Estimates for ideal, clean interfaces

Compound; Method; Remark; Result
TiO2(110) (P42/mnm)/HfO2(101) (P42/nmc); surrogate r2SCAN+rVV10; -; work of separation per unit area 1.76 J m-2
Sn(100) on Sb2O3(100) (valentinite structure); surrogate r2SCAN+rVV10; this method failed a lab check: a work of adhesion's change between two substrates; interface separation energy 0.23 J m-2
Pt2Ge3(100) (Pnma)/Ag2GeS3(100) (Cmc21); surrogate r2SCAN+rVV10; this method failed a lab check: work of separation; work of separation per unit area 1.18 J m-2
LaAlO3(11-20) (R-3c)/LaCrO3(001) (Pnma); surrogate r2SCAN+rVV10; -; work of separation per unit area 3.59 J m-2
IrO2(110) (P42/mnm)/CaBr2(110) (Pnnm); surrogate r2SCAN+rVV10; this method failed a lab check: work of separation; work of separation per unit area 1.03 J m-2
ThRh3(111) (Pm-3m)/CoGa(110) (Pm-3m); surrogate r2SCAN+rVV10; -; work of separation per unit area 3.47 J m-2
Cu(001) on AlF3(11−20) (rhombohedral trifluoride structure); surrogate r2SCAN+rVV10; this method failed a lab check: a work of adhesion's change between two substrates; interface separation energy 0.31 J m-2
Bi2TeO5(100) (Aem2)/ZnIn2Se4(100) (I-4); surrogate r2SCAN+rVV10; -; work of separation per unit area 0.23 J m-2
ScAs(100) (Fm-3m)/MoSe2(0001) (P63/mmc); surrogate r2SCAN+rVV10; this method failed a lab check: work of separation; work of separation per unit area 0.36 J m-2
Pt(111)–TiO2(100) (rutile type) interface; surrogate r2SCAN+rVV10; this method failed a lab check: a work of adhesion's change between two substrates; interface separation energy 0.7 J m-2
MgPdF6(01-12) (R-3)/InSe(0001) (R3m); surrogate r2SCAN+rVV10; -; work of separation per unit area 0.35 J m-2
NbB2(11-20) (P6/mmm)/Si(100) (Fd-3m); surrogate r2SCAN+rVV10; this method failed a lab check: work of separation; work of separation per unit area 2.62 J m-2
TiAl(101)–TiAl-terminated antiperovskite-type Ti3AlN(111) interface; surrogate r2SCAN+rVV10; this method has passed no lab check, and failed one on pairs that react; interface separation energy 3.97 J m-2
P4/mmm CuAu(001) on C2/m Ga2O3(100); surrogate r2SCAN+rVV10; this method failed a lab check: work of separation; work of separation per unit area 1.45 J m-2
I-42d CdSnAs2(110) on Pm-3m BaZrO3(110); surrogate r2SCAN+rVV10; -; work of separation per unit area 1.07 J m-2
I4/mmm In(001) on Immm LiC(101); surrogate r2SCAN+rVV10; this method failed a lab check: work of separation; work of separation per unit area 0.4 J m-2
BAsO4(100) (I-4)/NaF(100) (Fm-3m); surrogate r2SCAN+rVV10; -; work of separation per unit area 0.22 J m-2
TaN(10-10) (P-6m2)/BaSnF6(10-10) (R-3); surrogate r2SCAN+rVV10; this method failed a lab check: work of separation; work of separation per unit area 0.37 J m-2
P63/mmc MnBi(10-10) on Imma Zn2SnO4(100) [spinel (110)]; surrogate r2SCAN+rVV10; this method failed a lab check: work of separation; work of separation per unit area 1.79 J m-2
SrCu2O2(100) (I41/amd)/GaN(10-10) (P63mc); surrogate r2SCAN+rVV10; -; work of separation per unit area 1.66 J m-2
CoAl(100) (Pm-3m)/BaTe3(001) (P-421m); surrogate r2SCAN+rVV10; this method failed a lab check: work of separation; work of separation per unit area 2.76 J m-2
GdNbO4(22-1) (C2/c)/Si(111) (Fd-3m); surrogate r2SCAN+rVV10; -; work of separation per unit area 1.84 J m-2
NbP(103) (I41md)/LaCu2(0001) (P6/mmm); surrogate r2SCAN+rVV10; -; work of separation per unit area 2.64 J m-2
Ta(110)–orthorhombic perovskite-type NaTaO3(001) interface; surrogate r2SCAN+rVV10; this method failed a lab check: a work of adhesion's change between two substrates; interface separation energy 2 J m-2